Task: estimate the ML-r²SCAN+rVV10 result for TaVCS<sub>2</sub> (space group No. 156).
Answer: cohesive energy E<sub>c</sub> including the spin-orbit interaction 6.30 eV per atom

Q: What does ML-r²SCAN+rVV10 give for C<sub>13</sub>H<sub>14</sub>Cl<sub>2</sub>P<sub>2</sub>Pb (space group No. 11)?
A: The cohesive energy E<sub>c</sub> including the spin-orbit interaction is 4.67 eV per atom.

Q: What does ML-r2SCAN give for RbCo2Sb2 (space group I4/mmm)?
A: The cohesive energy E<sub>c</sub> including the spin-orbit interaction is 3.09 eV per atom.

Task: estimate the ML-r²SCAN+rVV10 result for AgNaI<sub>2</sub> (space group No. 12).
Answer: cohesive energy E<sub>c</sub> including the spin-orbit interaction 2.45 eV per atom

Q: What does ML-r2SCAN give for La<sub>2</sub>AlSn<sub>2</sub> (space group No. 71)?
A: The cohesive energy E<sub>c</sub> including the spin-orbit interaction is 4.21 eV per atom.

Q: What does ML-r²SCAN+rVV10 give for Na<sub>3</sub>Ba<sub>3</sub>As<sub>2</sub>P (space group No. 162)?
A: The cohesive energy E<sub>c</sub> including the spin-orbit interaction is 3.25 eV per atom.

Task: estimate the ML-r2SCAN result for Sr<sub>2</sub>CaCu<sub>2</sub>HgO<sub>6</sub> (space group No. 123).
Answer: cohesive energy E<sub>c</sub> including the spin-orbit interaction 4.46 eV per atom

Q: What does ML-r2SCAN give for Co2IrAu3 (space group P4/mmm)?
A: The cohesive energy E<sub>c</sub> including the spin-orbit interaction is 4.23 eV per atom.

Task: estimate the ML-r2SCAN result for Sc3RuP3 (space group Pnma).
Answer: cohesive energy E<sub>c</sub> including the spin-orbit interaction 5.48 eV per atom

Q: What does ML-r²SCAN+rVV10 give for In<sub>2</sub>Fe<sub>3</sub>Cu<sub>6</sub>Sn<sub>3</sub>Te<sub>12</sub>Se<sub>3</sub> (space group No. 8)?
A: The cohesive energy E<sub>c</sub> including the spin-orbit interaction is 3.28 eV per atom.

Q: What does ML-r2SCAN give for Nb<sub>2</sub>Pd<sub>6</sub>Mn (space group No. 12)?
A: The cohesive energy E<sub>c</sub> including the spin-orbit interaction is 4.91 eV per atom.

Q: What does ML-r2SCAN give for WCoPt<sub>6</sub> (space group No. 12)?
A: The cohesive energy E<sub>c</sub> including the spin-orbit interaction is 5.58 eV per atom.

Task: estimate the ML-r2SCAN result for Ir<sub>2</sub>TaSi (space group No. 63).
Answer: cohesive energy E<sub>c</sub> including the spin-orbit interaction 6.99 eV per atom

Task: estimate the ML-r²SCAN+rVV10 result for Ba<sub>2</sub>MnRh<sub>3</sub>Sb<sub>4</sub> (space group No. 115).
Answer: cohesive energy E<sub>c</sub> including the spin-orbit interaction 4.28 eV per atom

Task: estimate the ML-r2SCAN result for In<sub>2</sub>Ga<sub>3</sub>Sn (space group No. 15).
Answer: cohesive energy E<sub>c</sub> including the spin-orbit interaction 2.52 eV per atom

Q: What does ML-r2SCAN give for Y8AuIr2 (space group C2/m)?
A: The cohesive energy E<sub>c</sub> including the spin-orbit interaction is 5.04 eV per atom.

Q: What does ML-r²SCAN+rVV10 give for La<sub>2</sub>MnAu<sub>3</sub>Bi<sub>4</sub> (space group No. 107)?
A: The cohesive energy E<sub>c</sub> including the spin-orbit interaction is 3.70 eV per atom.

Q: What does ML-r²SCAN+rVV10 give for NaInI<sub>2</sub> (space group No. 12)?
A: The cohesive energy E<sub>c</sub> including the spin-orbit interaction is 2.42 eV per atom.

Task: estimate the ML-r2SCAN result for Mn<sub>2</sub>SnZn (space group No. 47).
Answer: cohesive energy E<sub>c</sub> including the spin-orbit interaction 2.86 eV per atom

Q: What does ML-r2SCAN give for LuPtCuSi (space group Cmc21)?
A: The cohesive energy E<sub>c</sub> including the spin-orbit interaction is 5.32 eV per atom.

Task: estimate the ML-r2SCAN result for B<sub>6</sub>RhAu<sub>2</sub>C (space group No. 14).
Answer: cohesive energy E<sub>c</sub> including the spin-orbit interaction 5.74 eV per atom

Task: estimate the ML-r2SCAN result for Ti<sub>3</sub>NbMn<sub>8</sub> (space group No. 156).
Answer: cohesive energy E<sub>c</sub> including the spin-orbit interaction 3.99 eV per atom

Q: What does ML-r2SCAN give for PdSi<sub>7</sub>Pt<sub>4</sub> (space group No. 2)?
A: The cohesive energy E<sub>c</sub> including the spin-orbit interaction is 5.30 eV per atom.

Q: What does ML-r2SCAN give for Mg<sub>3</sub>Al<sub>2</sub>Ga<sub>4</sub>Rh<sub>3</sub> (space group No. 63)?
A: The cohesive energy E<sub>c</sub> including the spin-orbit interaction is 3.82 eV per atom.

Q: What does ML-r2SCAN give for LaCr7Co9Si9 (space group Pnma)?
A: The cohesive energy E<sub>c</sub> including the spin-orbit interaction is 4.69 eV per atom.

Task: estimate the ML-r2SCAN result for CaFe2O5 (space group Pbca).
Answer: cohesive energy E<sub>c</sub> including the spin-orbit interaction 5.12 eV per atom

Q: What does ML-r2SCAN give for Ce2HfSnO6 (space group I4mm)?
A: The cohesive energy E<sub>c</sub> including the spin-orbit interaction is 6.60 eV per atom.

Task: estimate the ML-r2SCAN result for Sc3PdIr12 (space group P4/mmm).
Answer: cohesive energy E<sub>c</sub> including the spin-orbit interaction 6.33 eV per atom

Task: estimate the ML-r2SCAN result for PtCu<sub>4</sub>Zn<sub>4</sub> (space group No. 139).
Answer: cohesive energy E<sub>c</sub> including the spin-orbit interaction 3.12 eV per atom

Task: estimate the ML-r²SCAN+rVV10 result for Ca<sub>2</sub>SnAs (space group No. 123).
Answer: cohesive energy E<sub>c</sub> including the spin-orbit interaction 3.62 eV per atom

Q: What does ML-r2SCAN give for ZrTi<sub>5</sub>Fe<sub>4</sub> (space group No. 123)?
A: The cohesive energy E<sub>c</sub> including the spin-orbit interaction is 4.90 eV per atom.

Task: estimate the ML-r²SCAN+rVV10 result for Re<sub>8</sub>Rh<sub>4</sub>S<sub>8</sub>Br<sub>33</sub>Cl<sub>11</sub> (space group No. 1).
Answer: cohesive energy E<sub>c</sub> including the spin-orbit interaction 3.20 eV per atom